compound & method & remark & estimated E_Tauc [eV] \\
\hline
amorphous (SiO₂)₀.₉₃₆(P₂O₅)₀.₀₄₃(Al₂O₃)₀.₀₂₁ & ML-r²SCAN with HSE06's shift & a learned potential made the glass; this method failed a lab check & 7.82 \\
amorphous (Al₂O₃)₀.₄₂₉(HfO₂)₀.₃₇₁(BaO)₀.₂ & ML-r²SCAN with HSE06's shift & a learned potential made the glass; this method failed a lab check & 5.80 \\
amorphous Hf₀.₅₄Zr₀.₄₆O₁.₅₃N₀.₃₁ & ML-r²SCAN with HSE06's shift & a learned potential made the glass; this method failed a lab check & 3.83 \\
amorphous (ZrO₂)₀.₆₄₇(Bi₂O₃)₀.₁₅₆(TeO₂)₀.₁₉₇ & ML-r²SCAN with HSE06's shift & a learned potential made the glass; this method failed a lab check & 3.82 \\
amorphous (Ta₂O₅)₀.₄₅₇(TiO₂)₀.₄₂₅(Nb₂O₅)₀.₁₁₈ & ML-r²SCAN with HSE06's shift & a learned potential made the glass; this method failed a lab check & 4.30 \\
amorphous Al₂₇Te₃₆S₃₇ (at.%) & ML-r²SCAN with HSE06's shift & a learned potential made the glass; this method failed a lab check & 1.01 \\
amorphous (Al₂O₃)₀.₄₀₈(ZrO₂)₀.₂₉₆(HfO₂)₀.₂₉₆ & ML-r²SCAN with HSE06's shift & a learned potential made the glass; this method failed a lab check & 5.54 \\
amorphous (SiO₂)₀.₄₅₃(GeO₂)₀.₄₄₂(Al₂O₃)₀.₀₅₅(Ta₂O₅)₀.₀₅ & ML-r²SCAN with HSE06's shift & a learned potential made the glass; this method failed a lab check & 5.45 \\
amorphous Ge₆Sb₁₅Te₇₃Se₆ (at.%) & ML-r²SCAN with HSE06's shift & a learned potential made the glass; this method failed a lab check & 0.55 \\
amorphous (Al₂O₃)₀.₃₈₅(La₂O₃)₀.₂₂₉(Y₂O₃)₀.₂₂(HfO₂)₀.₁₆₅ & ML-r²SCAN with HSE06's shift & a learned potential made the glass; this method failed a lab check & 5.71 \\
amorphous Ti₀.₄₄Al₀.₂₅La₀.₂₄Mg₀.₀₇O₀.₈₆N₀.₅₅ & ML-r²SCAN with HSE06's shift & a learned potential made the glass; this method failed a lab check & 3.42 \\
amorphous Al60Zr32Si8 oxide & ML-r²SCAN with HSE06's shift & a learned potential made the glass; this method failed a lab check & 5.52 \\
amorphous Ga₂₉Mg₆Se₆₅ (at.%) & ML-r²SCAN with HSE06's shift & a learned potential made the glass; this method failed a lab check & 1.66 \\
amorphous Al₁₂Te₅₈Se₃₀ (at.%) & ML-r²SCAN with HSE06's shift & a learned potential made the glass; this method failed a lab check & 0.68 \\
amorphous (SrO)₀.₈₆₂(Nb₂O₅)₀.₀₆₄(SiO₂)₀.₀₇₄ & ML-r²SCAN with HSE06's shift & a learned potential made the glass; this method failed a lab check & 4.32 \\
amorphous Zn₀.₅₅Al₀.₄₅O₀.₄₉N₀.₄₉ & ML-r²SCAN with HSE06's shift & a learned potential made the glass; this method failed a lab check & 2.71 \\